Estimates, from a fitted model

For each compound: ML-estimated band gap [eV]; ML-estimated bulk modulus B [gigapascals]
Ag3 Cs1 Nd2 Se5 (Cmcm) | 1.79 42
Cl1 O7 Sb5 | 3.10 30
PtI$_{2}$ (platinum(II) iodide) | 1.66 22
La0.92Ce0.08ZnPO (P4/nmm) | 1.32 80
O6 P1 Rb1 S1 | 7.43 32
F2 Ir4 P4 Yb1 | 0.86 190
TmCu₀.₆Ag₂.₄Te₃ | 0.53 47
Al$_{0.9}$In$_{0.1}$P$_{0.37}$Sb$_{0.63}$ | 1.60 65
Bi2 Mg1 O8 Se1 Tl2 | 3.12 47
Li4 O5 Y2 | 5.80 100
Ba$_{7}$PC$_{3}$H$_{3}$O$_{16}$ | 5.32 55
Lu1 Na1 Se2 (R-3m) | 3.21 44
NaYbP$_{2}$S$_{4.8}$Se$_{1.2}$ | 1.80 31
Ca$_{0.3}$La$_{0.7}$H$_{2}$O$_{2}$ | 5.38 60
Co1 In1 O10 Si4 | 4.15 110
B1 Cu4 Se7 Ti4 | 0.66 75
La0.1Sm1.9CuO4 (I4/mmm) | 1.74 140
Na$_{4.8}$Eu$_{1.2}$GaAs$_{4}$ | 0.97 31
O1 Sc1 Se1 Tl1 | 1.46 64
Cu$_{0.45}$Ag$_{0.055}$Tl$_{0.445}$GaTe$_{2}$ (I-42d) | 0.92 38
AsF3 | 6.23 9
Cl3 La5 P2 S9 (Pbcm) | 3.11 51
Rb0.5K0.5TiPO5 (Pna21) | 3.35 80
In$_{1.45}$Cu$_{0.55}$Se$_{2.7}$ | 1.03 37
Mn2 Ni1 O6 Pd1 | 1.03 170
Ag1 Ge1 Rh1 S4 | 1.36 79
Ba2Sb2S7 | 2.26 26
La$_{2}$CoIr$_{0.66}$Ti$_{0.34}$O$_{6}$ | 0.42 160
Rb$_{0.97}$Cs$_{0.03}$Ag$_{5}$P$_{2}$S$_{8}$ | 2.56 39
Ga1 Ge3 Rb1 Se8 | 2.20 24
GaCu$_{0.95}$K$_{0.05}$Se$_{2}$ | 1.70 64
RbLiZrSe3 | 1.58 28